Surrogate-model predictions for real and hypothetical materials (not first-principles results).

| Crystal | Space group | Case | Method | Remark | Result |
|---|---|---|---|---|---|
| WSi2 on top of Ge (100) | - | - | ML-r2SCAN with HSE06 band edges | this method failed a lab check | E_c − E_F at the interface 0.6 eV |
| C3H11IN2 | #14 | N_i center | ML-r2SCAN with HSE06 band edges | further charges may be stable | E(0/1−) - E_VBM 2.6 eV |
| BaLa4O13Si3 | #147 | (0001) surface plane | ML-RPBE | - | adsorption energy of atomic hydrogen at the GGA-RPBE level 1.4 eV |
| In2Cr3O12 | P213 | - | ML-r2SCAN+rVV10 | - | heat of formation -1.8 eV atom⁻¹ |
| HfN2Sc3 | #166 | - | ML-DFT-r2SCAN | - | heat of formation -1.4 eV atom⁻¹ |
| IrMg2O4 | #55 | - | ML-r2SCAN+U | - | bulk modulus B 164 GPa |
| AgLi5Mo2S3Se6Si | #1 | - | ML-r2SCAN+rVV10 | - | heat of formation -0.9 eV atom⁻¹ |
| amorphous Ge43Sb18S30Se9 | - | - | an ML model of a learned potential | - | mass density (ρ) 4.4 g/cm3 |
| Mn2SnTi2 | #65 | - | ML-DFT-r2SCAN | - | heat of formation -0.2 eV atom⁻¹ |
| Sr3PdIn8 | R3m | - | ML-DFT-r2SCAN | - | free-carrier plasma frequency 4.0 eV |
| high-pressure B5CsO8 | - | (100) surface plane, from the bulk band edges | ML-DFT-HSE06 | - | valence band maximum below the vacuum level 8.6 eV |
| Bi2GeO8Te | #2 | - | ML-DFT-r2SCAN | - | shear modulus μ 69 GPa |
| Fm-3m BaF2 (110)/Pnma GeSe (100) interface, lattice match 2 | - | - | ML-r2SCAN+rVV10 with HSE06 band edges | - | VBO (BaF2 − GeSe) -4.0 eV |
| LiIn3As2S2 | P-4m2 | (001) surface | ML-DFT-r2SCAN | - | valence band maximum below the vacuum level 4.8 eV |
| W | #223 | single silver impurity atom | ML-DFT-r2SCAN | - | enthalpy of solution from the pure element 2.4 eV |
| two-layer CaTl2Se4 | - | - | ML-r2SCAN+rVV10 | this method failed a lab check | separation work 0.29 J m⁻² |
| Ge64Ti | #215 | (100) surface plane | ML-DFT-r2SCAN | - | vacuum work function 4.7 eV |
| P4mm SrTiO3 (210)/P6_3/m Si3N4 (10-10) interface | - | - | ML-r2SCAN+rVV10 with HSE06 band edges | - | VBO (SrTiO3 − Si3N4) -1.4 eV |
| amorphous WO3–Sc2O3 (93.6 mol% WO3, 6.4 mol% Sc2O3) | - | - | ML-r2SCAN+rVV10 | a learned potential made the glass | mass density (ρ) 5.3 g/cm3 |
| Hf4NPtSc2 | #4 | - | ML-DFT-HSE06 | - | estimated band gap 0.0 eV |
| Hf3InN7Nd4Se3 | #2 | (1-12) surface plane, from the bulk band edges | ML-DFT-HSE06 | 4f levels left out | valence band maximum below the vacuum level 4.8 eV |
| AlAsCdTe | #156 | - | ML-r2SCAN+rVV10, quasi-harmonic to first order | - | mean linear thermal expansion coefficient at 300 K from r2SCAN 5 ×10⁻⁶ K⁻¹ |
| Ca2MgPt2 | #71 | (011) surface plane | ML-DFT-r2SCAN | - | vacuum work function 3.1 eV |
| AgGeSiP3 | Cm | Sr on Ag's site, in the growth that favours it most | ML-r2SCAN with HSE06 band edges | further charges may be stable | defect formation enthalpy with the Fermi energy at midgap 2.5 eV |
| Cr4NiS8Zn | #216 | I_S center | ML-r2SCAN with HSE06 band edges | further charges may be stable | E(1+/0) - E_VBM 1.4 eV |
| InPd12Pt3 | #123 | (110) surface plane | ML-DFT-r2SCAN | - | surface energy σ 1.7 J m⁻² |
| Ag9Al2Pd3 | #166 | - | ML-DFT-r2SCAN | - | free-carrier plasma frequency 6.3 eV |
| Ga2La2Mg | #71 | - | ML-DFT-r2SCAN | - | shear modulus μ 31 GPa |
| Fm-3m NaI(110) on Pm-3m ScF3(100) | - | - | ML-r2SCAN+rVV10 | this method failed a lab check | interface separation energy 0.6 J m⁻² |
| ZrAuAl2 | P4/mmm | (100) surface | ML-DFT-r2SCAN | - | vacuum work function 4.2 eV |
| TaS2–monolayer SnO interface | - | - | ML-r2SCAN+rVV10 | - | ideal work of separation (unrelaxed) 0.3 J m⁻² |
| Sr(001) on Ta-ended Ta2B(001) (CuAl2 structure) | - | - | ML-r2SCAN+rVV10 | this method failed a lab check | work of interfacial separation per unit area 1.7 J m⁻² |